Q: What does ML-DFT (r2SCAN) give for F in Ni at 800 K?
A: The grain boundary segregation free energy is -1.42 eV.

Q: What does ML-DFT (r2SCAN) give for Sn in Ti at 650 K?
A: The grain boundary segregation free energy is -0.23 eV.

Q: What does ML-DFT (r2SCAN) give for gallium in silver at 500 K?
A: The grain boundary segregation free energy is -0.19 eV.

Q: What does ML-DFT (r2SCAN) give for Te in Cu at 650 K?
A: The grain boundary segregation free energy is -0.94 eV.

Task: estimate the ML-DFT (r2SCAN) result for vanadium in titanium at 900 K.
Answer: grain boundary segregation free energy -0.24 eV

Task: estimate the ML-DFT (r2SCAN) result for Se in Ti at 650 K.
Answer: grain boundary segregation free energy -0.58 eV

Q: What does ML-DFT (r2SCAN) give for Pt in Al at 550 K?
A: The grain boundary segregation free energy is -0.57 eV.

Q: What does ML-DFT (r2SCAN) give for tin in copper at 450 K?
A: The grain boundary segregation free energy is -0.63 eV.

Task: estimate the ML-DFT (r2SCAN) result for rhodium in copper at 800 K.
Answer: grain boundary segregation free energy -0.13 eV

Q: What does ML-DFT (r2SCAN) give for scandium in ruthenium at 700 K?
A: The grain boundary segregation free energy is -0.55 eV.

Q: What does ML-DFT (r2SCAN) give for lanthanum in tantalum at 500 K?
A: The grain boundary segregation free energy is -1.36 eV.

Task: estimate the ML-DFT (r2SCAN) result for tin in copper at 400 K.
Answer: grain boundary segregation free energy -0.63 eV

Task: estimate the ML-DFT (r2SCAN) result for bismuth in rhodium at 800 K.
Answer: grain boundary segregation free energy -0.91 eV

Task: estimate the ML-DFT (r2SCAN) result for scandium in copper at 900 K.
Answer: grain boundary segregation free energy -0.78 eV

Task: estimate the ML-DFT (r2SCAN) result for thallium in molybdenum at 600 K.
Answer: grain boundary segregation free energy -1.36 eV

Q: What does ML-DFT (r2SCAN) give for technetium in cobalt at 600 K?
A: The grain boundary segregation free energy is -0.24 eV.

Task: estimate the ML-DFT (r2SCAN) result for lithium in molybdenum at 800 K.
Answer: grain boundary segregation free energy -0.57 eV

Q: What does ML-DFT (r2SCAN) give for manganese in silver at 550 K?
A: The grain boundary segregation free energy is -0.01 eV.

Task: estimate the ML-DFT (r2SCAN) result for Zn in Mo at 800 K.
Answer: grain boundary segregation free energy -0.54 eV

Q: What does ML-DFT (r2SCAN) give for Hg in Ru at 500 K?
A: The grain boundary segregation free energy is -0.91 eV.

Task: estimate the ML-DFT (r2SCAN) result for hydrogen in copper at 700 K.
Answer: grain boundary segregation free energy -0.20 eV

Q: What does ML-DFT (r2SCAN) give for cadmium in tungsten at 800 K?
A: The grain boundary segregation free energy is -1.42 eV.

Task: estimate the ML-DFT (r2SCAN) result for fluorine in gold at 550 K.
Answer: grain boundary segregation free energy -0.46 eV

Q: What does ML-DFT (r2SCAN) give for aluminum in gold at 650 K?
A: The grain boundary segregation free energy is -0.28 eV.